Surrogate-model predictions

When the Th(100) (Fm-3m)/AuZn(100) (Pm-3m) interface is calculated with ML-predicted r2SCAN+rVV10, the work of separation (WoS) is 3.12 J/m2.
When the YCu5(0001) (P6/mmm)/Ni(110) (Fm-3m) interface is calculated with ML-predicted r2SCAN+rVV10, the work of separation (WoS) is 3.97 J/m2.